Surrogate-model predictions

compound	theory	remark	work of separation [J/m²]
film of MoSi2 (001) on HfO2 (010) [Pbca]	ML-r2SCAN+rVV10	this method failed a lab check: work of separation	1.92
Pb (111) in contact with TiSi (001) (FeB structure)	ML-r2SCAN+rVV10	this method has passed no lab check, and failed one on pairs that react	1.41
film of Ni (110) on Bi (01-12)	ML-r2SCAN+rVV10	-	2.55
film of Ba3MgNb2O9 (11-20) on Al2TiO5 (010)	ML-r2SCAN+rVV10	-	1.85
film of YAg (110) on AlGaN2 (100) [wurtzite (11-20)]	ML-r2SCAN+rVV10	this method failed a lab check: work of separation	2.06
Fm-3m Au(111) on I4/m Zr5Te4(110)	ML-r2SCAN+rVV10	-	1.5
film of ScRh3 (111) on MnPt (101)	ML-r2SCAN+rVV10	-	4.33
film of InP (100) on As2O5 (100)	ML-r2SCAN+rVV10	-	2.24
film of TiSi (110) on CsPbF3 (100)	ML-r2SCAN+rVV10	this method failed a lab check: work of separation	1.16
film of Ti3AlC2 (0001) on rhombohedral InSe (0001)	ML-r2SCAN+rVV10	this method failed a lab check: work of separation	2.34
film of NbP (101) on NdPO4 (010)	ML-r2SCAN+rVV10	this method failed a lab check: work of separation	0.83
film of SrTl (100) on CoGe2 (111)	ML-r2SCAN+rVV10	-	1.84
film of Ag (100) on NaScO2 (10-14)	ML-r2SCAN+rVV10	this method failed a lab check: work of separation	0.61
film of α-W (100) on TiSi2 (001) [Cmcm]	ML-r2SCAN+rVV10	-	4.69
film of ScPt (110) on LaPt2 (110)	ML-r2SCAN+rVV10	-	2.64
P4/mbm Ta3B2(110) on Ccce AuSn4(001)	ML-r2SCAN+rVV10	-	3.06
film of ErSb (100) on Cs (110)	ML-r2SCAN+rVV10	-	0.57
film of TaGe2 (10-11) on ThTe (111)	ML-r2SCAN+rVV10	-	2.9
film of Ni3Sn4 (001) on ErMg (110)	ML-r2SCAN+rVV10	-	2.54
I4/mcm Hf2Ge(112) on Pn-3m Cu2O(111)	ML-r2SCAN+rVV10	this method failed a lab check: work of separation	3.27
film of Ni3Si (111) on PbBrF (001)	ML-r2SCAN+rVV10	this method failed a lab check: work of separation	0.64
film of V (110) on Cd (10-11)	ML-r2SCAN+rVV10	-	2.8
P63/mmc MnSb(10-10) on R-3m CuCrO2(1-102)	ML-r2SCAN+rVV10	this method failed a lab check: work of separation	0.77
AgMg (110) in contact with OsO2 (110) (rutile structure)	ML-r2SCAN+rVV10	this method has passed no lab check, and failed one on pairs that react	2.44